Q: What does ML-r²SCAN+rVV10 give for a-Hf-Y-Al-Zr-O (cation ratio Hf:Y:Al:Zr = 44:26:22:8) (remark: a learned potential made the glass)?
A: The Young's modulus is 138 GPa.

Task: estimate the ML-r²SCAN+rVV10 result for ZnNa$_{2}$Ge$_{2}$Se$_{6}$ (I4/mcm).
Answer: effective mass of a hole (m*$_{h}$) 1.1 m_e